Estimates for ideal, clean interfaces

With ML-estimated r2SCAN+rVV10, we obtain for trigonal Hf₂N₂S(0001) with a hexagonal LaGa₂(0001) overlayer (remark: this method failed a lab check: work of separation) an ideal work of separation (W_sep) of 1.98 J/m².
Calculations on hexagonal BaAgP(0001) with a rhombohedral As(0001) overlayer with ML-estimated r2SCAN+rVV10 (remark: this method failed a lab check: work of separation) yield an ideal work of separation (W_sep) of 0.58 J/m².
Calculations on Al(111) on SrF2(111) (fluorite structure) with ML-estimated r2SCAN+rVV10 (remark: this method failed a lab check: a work of adhesion's change between two substrates) yield a separation work of 0.43 J/m².
Calculations on cubic Ta(110) with a tetragonal Mo₂N(101) overlayer with ML-estimated r2SCAN+rVV10 yield an ideal work of separation (W_sep) of 4.72 J/m².
Calculations on cubic ZnTe(111)B with a hexagonal Cr₂AlC(0001) overlayer with ML-estimated r2SCAN+rVV10 (remark: this method failed a lab check: work of separation) yield an ideal work of separation (W_sep) of 2.54 J/m².
With ML-estimated r2SCAN+rVV10, we obtain for trigonal CaMg₂N₂(0001) with a hexagonal Ru(0001) overlayer (remark: this method failed a lab check: work of separation) an ideal work of separation (W_sep) of 1.52 J/m².
With ML-estimated r2SCAN+rVV10, we obtain for hexagonal BeO(0001)B with a hexagonal Nb₂AlC(0001) overlayer (remark: this method failed a lab check: work of separation) an ideal work of separation (W_sep) of 2.26 J/m².
With ML-estimated r2SCAN+rVV10, we obtain for Fddd InOF(100) on P3121 BeF2(10-11) an ideal work of separation (W_sep) of 1.24 J/m².
With ML-estimated r2SCAN+rVV10, we obtain for rhombohedral Fe₂O₃(0001) with a cubic Li(111) overlayer (remark: this method failed a lab check: work of separation) an ideal work of separation (W_sep) of 3.31 J/m².
With ML-estimated r2SCAN+rVV10, we obtain for hexagonal ZrTe(101̄0) with a hexagonal Pt₂Si₃(101̄0) overlayer an ideal work of separation (W_sep) of 0.78 J/m².
Calculations on Fd-3m LaMg2(100) on Fm-3m TiC(100) with ML-estimated r2SCAN+rVV10 yield an ideal work of separation (W_sep) of 2.2 J/m².
Calculations on tetragonal La₂Pd₂O₅(100) with a hexagonal AuSn(101̄0) overlayer with ML-estimated r2SCAN+rVV10 (remark: this method failed a lab check: work of separation) yield an ideal work of separation (W_sep) of 1.03 J/m².
With ML-estimated r2SCAN+rVV10, we obtain for rhombohedral RbLaS₂(101̄4) with a rhombohedral NaScO₂(101̄4) overlayer an ideal work of separation (W_sep) of 0.59 J/m².
Calculations on Pm-3m CuAu3(110) on I41/amd Sn(101) with ML-estimated r2SCAN+rVV10 yield an ideal work of separation (W_sep) of 1.92 J/m².
With ML-estimated r2SCAN+rVV10, we obtain for cubic Pb(110) with a cubic YZn(110) overlayer an ideal work of separation (W_sep) of 1.87 J/m².
Calculations on tetragonal NbTe₄(110) with a hexagonal Tc(0001) overlayer with ML-estimated r2SCAN+rVV10 yield an ideal work of separation (W_sep) of 1.87 J/m².
With ML-estimated r2SCAN+rVV10, we obtain for orthorhombic Sb₂Se₃(101) with a cubic Co₂MnSn(100) overlayer (remark: this method failed a lab check: work of separation) an ideal work of separation (W_sep) of 2.24 J/m².
Calculations on rhombohedral YOF(0001) with a cubic BP(111)A overlayer with ML-estimated r2SCAN+rVV10 yield an ideal work of separation (W_sep) of 0.6 J/m².
With ML-estimated r2SCAN+rVV10, we obtain for cubic NiMnSb(111) with a hexagonal Nb₂AlC(0001) overlayer an ideal work of separation (W_sep) of 3.72 J/m².
With ML-estimated r2SCAN+rVV10, we obtain for cubic BP(110) with a cubic Nb(111) overlayer (remark: this method failed a lab check: work of separation) an ideal work of separation (W_sep) of 3.1 J/m².
With ML-estimated r2SCAN+rVV10, we obtain for Na(110) on SiO₂(0001) (quartz type) (remark: this method failed a lab check: a work of adhesion's change between two substrates) a separation work of 0.36 J/m².
Calculations on rhombohedral UO₂F₂(0001) with a monoclinic CaTiSiO₅(100) overlayer with ML-estimated r2SCAN+rVV10 yield an ideal work of separation (W_sep) of 0.42 J/m².
With ML-estimated r2SCAN+rVV10, we obtain for rhombohedral Ni₃C(112̄3) with a cubic TbZn(100) overlayer an ideal work of separation (W_sep) of 4.3 J/m².
With ML-estimated r2SCAN+rVV10, we obtain for cubic Ge(100) with a hexagonal Be(0001) overlayer (remark: this method failed a lab check: work of separation) an ideal work of separation (W_sep) of 2.02 J/m².
With ML-estimated r2SCAN+rVV10, we obtain for cubic CuI(110) with a cubic Co(111) overlayer (remark: this method failed a lab check: work of separation) an ideal work of separation (W_sep) of 1.22 J/m².
With ML-estimated r2SCAN+rVV10, we obtain for orthorhombic TaNi₃(010) with a cubic TmIn₃(110) overlayer an ideal work of separation (W_sep) of 3.57 J/m².
With ML-estimated r2SCAN+rVV10, we obtain for cubic RbCl(110) with a cubic V₃Si(110) overlayer (remark: this method failed a lab check: work of separation) an ideal work of separation (W_sep) of 0.82 J/m².
Calculations on Sc(0001) on Li-terminated γ-LiAlO2-structured LiAlO₂(101) with ML-estimated r2SCAN+rVV10 (remark: this method failed a lab check: a work of adhesion's change between two substrates) yield a separation work of 1.26 J/m².
With ML-estimated r2SCAN+rVV10, we obtain for tetragonal K₂PtCl₄(001) with a cubic RbBr(100) overlayer an ideal work of separation (W_sep) of 0.21 J/m².
With ML-estimated r2SCAN+rVV10, we obtain for I4/mmm Ca4Sb2O(001) on Pn-3m Ag2O(100) an ideal work of separation (W_sep) of 2.24 J/m².
With ML-estimated r2SCAN+rVV10, we obtain for rhombohedral Ga₂O₃(0001) with a tetragonal CuAl₂(110) overlayer (remark: this method failed a lab check: work of separation) an ideal work of separation (W_sep) of 2.72 J/m².
With ML-estimated r2SCAN+rVV10, we obtain for trigonal SrZn₂P₂(0001) with a cubic Mo₃Si(100) overlayer (remark: this method failed a lab check: work of separation) an ideal work of separation (W_sep) of 2.66 J/m².